Machine-learning estimates, not calculations

P-43m Cu3TaTe4(110) on F-43m BAs(110) | ML-r2SCAN+rVV10 | work of separation 0.74 J/m^2